A machine-learned model estimated all of the following values to approximate the stated functional; they are not calculations or measurements. Some random noise has been added.

Result for the nearest-neighbour configuration of substitutional Ag and vanadium at a site normally held by Ge in Ge (remark: all defects neutral), surrogate HSE06 level, defect-pair binding energy: 0.9 eV.
What does surrogate HSE06 give for the binding energy (energy released when two neutral defects form a neutral pair) of the first-neighbour pair formed by S at a site normally held by Ge and F on the Si sublattice in SiGe? 3.1 eV.
In the surrogate HSE06 description of interstitial Zn added to a monovacancy with one P substituted in its first shell in Si (Fd-3m) (remark: all defects neutral), the incremental interstitial binding energy is 5.3 eV.
What does surrogate HSE06 give for the stepwise interstitial binding energy of Ta at an interstitial site attached to a dopant-vacancy complex of composition BeV in Si (Fd-3m) (remark: all defects neutral)? about 3.34 eV.
For the 1NN complex of Ba at a site normally held by Ge with a single Al atom replacing Si in SiGe (F-43m), the association energy (energy released on pairing, with all species neutral) at the surrogate HSE06 level of theory is 1.0 eV.
In the surrogate HSE06 description of a substitutional Zr atom and one Mg atom in place of a host Si atom side by side in silicon, the neutral complex binding energy is 1.8 eV.
The value we adopt for the surrogate HSE06 binding energy of the added interstitial of the vacancy-dopant cluster Zn2V in germanium with Pt at an interstitial site attached (remark: all defects neutral) is 3.5 eV.
The pairing energy (isolated neutral defects minus neutral pair, positive if bound) obtained with surrogate HSE06 for the Ge_Si substitutional defect adjacent to an interstitial Sc atom in silicon is 0.6 eV.
Surrogate HSE06 predicts the overall binding energy for a vacancy with one Mg and two Se on neighbouring lattice sites in Si (Fd-3m) (remark: all defects neutral) to be 7.3 eV.
What does surrogate HSE06 give for the interstitial trapping energy (energy before capture minus energy after, neutral charge states throughout) of the complex formed when an interstitial Pd atom joins a monovacancy with two Ga substituted in its first shell in Ge (Fd-3m)? 3.35 eV.
If surrogate HSE06 is used for a defect pair in SiGe, ordered as zinc blende (the real alloy is random) with substitutional S on the Si site next to Pt at an interstitial site, the resulting neutral binding energy (referenced to the two isolated neutral defects, positive if pairing is favoured) is 1.5 eV.
Q: What is the surrogate HSE06 total vacancy-dopant binding energy for a vacant site bordered by two C and one Te in substitutional positions in Ge (Fd-3m) (remark: all defects neutral)? A: about 2.80 eV.
The table lists the surrogate HSE06 neutral complex binding energy for an interstitial vanadium atom in the first coordination shell of interstitial Ru in SiGe, ordered as zinc blende (the real alloy is random) as about 0.5 eV.
The entry for interstitial Pd and substitutional Mn on the Si site side by side in SiGe (F-43m) records the surrogate HSE06 pair stabilization energy (energy saved by combining two neutral defects into a neutral complex) as about 1.5 eV.
The surrogate HSE06 functional places the neutral-state binding energy for an extra Pt atom between lattice sites and the Ca_Si substitutional defect on neighbouring sites in Si (Fd-3m) at 2.90 eV.
Surrogate HSE06 predicts the binding energy (separated minus paired, all defects neutral) for the P_Ge substitutional defect next to interstitial Mn in germanium to be about 1.1 eV.
